ML-HSE predicts that HgCa₄Se₅ in C222₁ has a birefringence δ of 0.062.
ML-HSE gives AgTi₄As₆O₂₄ in C222₁ a birefringence δ of 0.149.
ML-HSE predicts that Bi₂NiO₇S in R3̄c has a birefringence δ of 0.080.
ML-HSE gives Ag2Cu(NO3)4 in P-1 a birefringence δ of 0.111.